Approximate values: calculated results with some random noise added.

Note that the approximate HSE binding energy (positive if they attract) (F_O(-1) + Y_Hf(-1) → F_O–Y_Hf(-2)) for the fluorine–yttrium complex (F_O–Y_Hf) in ordered Hf0.5Zr0.5O2 (#7, alloy in an ordered configuration) is about 0.94 eV.
Turning to the gallium–magnesium complex (Ga_Zr–Mg_Zr) in m-zirconium oxide (remark: the host may rearrange around Ga_Zr–Mg_Zr(0)), the approximate HSE binding energy (positive if they attract) (between neutral defects) amounts to 0.76 eV.
Estimated binding energy (positive if they attract) (between neutral defects) for the antimony–nickel complex (Sb_Si–Ni_i) in elemental silicon-I (approximate HSE): about -0.3 eV.
With exchange and correlation described by approximate PBE0, the transition level above valence band (+2/+1) for the aluminum–boron complex (Al_Mg–B_Mg) in MgO (magnesia) (#225) (remark: Al_Mg–B_Mg can rearrange into a lower defect) is about 5.7 eV.
Result for the hafnium–oxygen complex (Hf_In–O_i) in cubic indium sesquioxide, approximate HSE level, binding energy (positive if they attract) (Fermi level at mid-gap): about 0.7 eV.
[approximate HSE] The migration barrier (in all three dimensions) for In migration by the interstitial mechanism in MgO (Fm-3m, rock-salt, charge +1) is about 1.05 eV.
In approximate r²SCAN, the segregation energy (from the interior of AlAs) associated with Si substituting for Al or Ga at the AlAs/GaAs(001) interface (areal density 1.56 × 10¹⁴ cm⁻²) is -0.07 eV.
Question: For the carbon–fluorine complex (C_O–F_O) in bixbyite indium sesquioxide, what is the binding energy (positive if they attract) (between neutral defects) in approximate HSE? Answer: 0.5 eV.
With the approximate HSE functional, the binding energy (positive if they attract) (between neutral defects) for Al on In's site next to Zr on In's site in bixbyite In2O3 (Ia-3) works out to 0.2 eV.
According to approximate r²SCAN+rVV10 with HSE06 band edges, the hole barrier from the lower sheet into the upper for the 2D heterostructure HfNI/PtSe2 (remark: this method failed a lab check: barrier for holes) equals about -0.4 eV.
In the case of Zn on Al's site next to a vacancy of O in α-Al2O3 (R-3c), the binding energy (positive if they attract) (Zn_Al(-1) + v_O(+2) → Zn_Al–v_O(+1)) from approximate r²SCAN is 1.58 eV.
Our approximate r²SCAN estimate of the unrelaxed work of separation for crystalline AlCr on amorphous ZrO2, with 4.5 interfacial O atoms per nm² (remark: a learned potential made the glass) is about 2.98 J/m².
The entry for the LiCl(100)/GeS(100) heterointerface records the approximate r²SCAN+rVV10 with HSE06 band edges conduction offset (film less substrate) as 3.34 eV.
Approximate r²SCAN (VASP, unrelaxed, k points: 2) | the Ga-doped a-Ti0.50(Si,Ge)0.50/Si0.5Ge0.5 contact (sample 1, dopant on Ge site 4 in plane 4, with 2 Ge and 2 Si neighbors) | segregation energy from the bulk | about -0.53 eV
